- BiO<sub>9</sub>Sb<sub>3</sub> in P2<sub>1</sub>/m, No. 11, Pb<sub>Bi</sub>: ML-DD-RSH-CAM (remark: further charges may be stable) (+/0) defect level above the top of the valence band 1.30 eV
- Amm2 BaTiO3(100) on P-4m2 Si3Ge(110) [diamond structure (100)]: ML-r2SCAN+rVV10 with HSE06 band edges VBM of BaTiO<sub>3</sub> relative to Si<sub>3</sub>Ge -2.88 eV
- film of Pb (100) on cubic ZnS (111)A, coincidence cell 2: ML-r2SCAN+rVV10 with HSE06 band edges (remark: this method failed a lab check) E<sub>c</sub> − E<sub>F</sub> at the interface 1.69 eV
- AlP (100)/monoclinic HfZrO<sub>4</sub> (001) [ferroelectric hafnia (100)] junction: ML-r2SCAN+rVV10 (remark: this method failed a lab check) interfacial work of separation 1.87 J/m²
- Sc (0001)/GaN (10−10): ML-r2SCAN+rVV10 with HSE06 band edges E<sub>c</sub> − E<sub>F</sub> at the interface 0.84 eV
- Ba<sub>2</sub>F<sub>7</sub>Rh in P2<sub>1</sub>/c, No. 14, 300 K: ML-DFT (r2SCAN) lattice thermal conductivity κ<sub>l</sub> in the absence of isotopic disorder 1.01 W/(m K)
- NiB (111)/Re (0001) junction: ML-r2SCAN+rVV10 (remark: this method failed a lab check) interfacial work of separation 4.67 J/m²
- ordered Ba<sub>0.5</sub>Ca<sub>1.5</sub>NiF<sub>6</sub> in I4/mcm, No. 140: ML-r2SCAN+U and HSE06 electronic dielectric constant 2.24
- ordered Rb<sub>0.5</sub>Na<sub>0.5</sub>DyO<sub>2</sub> in R-3m, No. 166: ML-DFT (r2SCAN) incompressibility 89 GPa
- Rh(001) on Sr-ended SrHfO3(010) (orthorhombic perovskite structure): ML-r2SCAN+rVV10 with HSE06 band edges E<sub>c</sub> − E<sub>F</sub> at the interface 2.66 eV
- CaGa<sub>2</sub>O<sub>12</sub>Si<sub>4</sub> in C2, No. 5: ML-hybrid DFT (HSE06) electronic dielectric constant 2.86
- La<sub>2</sub>PbS<sub>5</sub>Zn in I4/mcm, No. 140: ML-DFT (r2SCAN) CBM effective mass 0.69 m_e
- a-Hf<sub>26.4</sub>Al<sub>8.3</sub>O<sub>65.3</sub>: ML-r2SCAN+rVV10 (remark: a learned potential made the glass) volumetric mass density 8.36 g/cc
- Cd3GaSbSe2S in Pmm2, (110) surface: ML-r2SCAN+D4 IP 5.41 eV
- CuInMg<sub>2</sub>Se<sub>4</sub> in Pc, No. 7: ML-hybrid DFT (HSE06) electronic dielectric constant 5.55
- TiZn<sub>2</sub>/ZnO (10-10) contact: ML-DFT (r2SCAN) interface energy 0.00 J/m²
- RuTc on amorphous HfSiO4: ML-DFT (r2SCAN) (remark: a learned potential made the glass) work of adhesion W<sub>ad</sub> for rigid separation 1.31 J/m²
- ordered Ga<sub>0.875</sub>Al<sub>0.125</sub>P in F-43m, No. 216, (210) slab, from the bulk band edges: ML-hybrid DFT (HSE06) IP 5.57 eV
- ILiO<sub>6</sub>Pb in P6<sub>3</sub>22, No. 182, (10-12) slab, from the bulk band edges: ML-hybrid DFT (HSE06) IP 8.97 eV
- Pd<sub>3</sub>RhZr<sub>4</sub> in Pm, No. 6: ML-DFT (r2SCAN) incompressibility 147 GPa
- β-Al1.5In0.25Ga0.25O3/β-Al0.5In0.25Ga1.25O3 on β-Ga2O3(−201): an ML model of a dielectric-dependent hybrid with spin–orbit coupling (remark: this method failed a lab check) CBM of β-Al<sub>0.5</sub>In<sub>0.25</sub>Ga<sub>1.25</sub>O<sub>3</sub> relative to β-Al<sub>1.5</sub>In<sub>0.25</sub>Ga<sub>0.25</sub>O<sub>3</sub> -0.72 eV
- AlCdO<sub>4</sub>Y in I4mm, No. 107, (101) slab: ML-DFT (r2SCAN) IP 5.70 eV
- InMn<sub>2</sub>Sn in Fm-3m, No. 225, (221) slab: an ML model of the study of adsorption in HSE06 (starting from r2SCAN+rVV10's structures) hybrid-DFT (HSE06) adsorption energy for *S -1.44 eV
- Co<sub>2</sub>Si/AlN (0001) contact: ML-r2SCAN with HSE06 band edges (remark: this method failed a lab check) E<sub>c</sub> − E<sub>F</sub> at the interface 2.54 eV